{"formula": "cubic ScS(100) contact on tetragonal HfSiO4(101)", "xc": "ML-r2SCAN+rVV10 with HSE06 band edges", "remark": "this method failed a lab check", "electron Schottky barrier [eV]": 2.39}
{"formula": "cubic Au(111) contact on orthorhombic PbCl2(001), fit 4", "xc": "ML-r2SCAN+rVV10 with HSE06 band edges", "remark": "this method failed a lab check", "electron Schottky barrier [eV]": 1.74}
{"formula": "monoclinic NbTe2(20-1) contact on cubic LiBr(100)", "xc": "ML-r2SCAN+rVV10 with HSE06 band edges", "remark": "this method failed a lab check", "electron Schottky barrier [eV]": 4.05}
{"formula": "orthorhombic LaRh(010) contact on cubic Li2S(111)", "xc": "ML-r2SCAN+rVV10 with HSE06 band edges", "remark": "this method failed a lab check", "electron Schottky barrier [eV]": 0.93}
{"formula": "hexagonal Mg(0001) contact on orthorhombic Si2N2O(010)", "xc": "ML-r2SCAN+rVV10 with HSE06 band edges", "remark": "this method failed a lab check", "electron Schottky barrier [eV]": 3.53}
{"formula": "hexagonal La(0001) contact on monoclinic LaVO4(010)", "xc": "ML-r2SCAN+rVV10 with HSE06 band edges", "remark": "this method failed a lab check", "electron Schottky barrier [eV]": 0.58}
{"formula": "rhombohedral PtCoO2(01-12) contact on orthorhombic SrHfO3(001)", "xc": "ML-r2SCAN+rVV10 with HSE06 band edges", "remark": "this method failed a lab check", "electron Schottky barrier [eV]": 2.88}
{"formula": "P63/mmc Tm(10-10) on P-3m1 Mg3Sb2(0001)", "xc": "ML-r2SCAN+rVV10 with HSE06 band edges", "remark": "this method failed a lab check; 4f levels left out", "electron Schottky barrier [eV]": -0.13}
{"formula": "cubic Pt(100) contact on tetragonal GeO2(110)", "xc": "ML-r2SCAN+rVV10 with HSE06 band edges", "remark": "this method failed a lab check", "electron Schottky barrier [eV]": 0.69}
{"formula": "cubic YSb(100) contact on tetragonal Sr3Ti2O7(001)", "xc": "ML-r2SCAN+rVV10 with HSE06 band edges", "remark": "this method failed a lab check", "electron Schottky barrier [eV]": 0.38}
{"formula": "cubic Pt(111) contact on cubic Bi4Si3O12(110)", "xc": "ML-r2SCAN+rVV10 with HSE06 band edges", "remark": "this method failed a lab check", "electron Schottky barrier [eV]": 2.70}
{"formula": "hexagonal Zr(0001) contact on cubic NaCl(100), fit 3", "xc": "ML-r2SCAN+rVV10 with HSE06 band edges", "remark": "this method failed a lab check", "electron Schottky barrier [eV]": 1.29}